Surrogate-model predictions

{"compound": "lithium hydroxide (001) deposited on Sr2SnS4(100)", "method": "ML-r²SCAN+rVV10", "work of separation [J/m^2]": 0.4}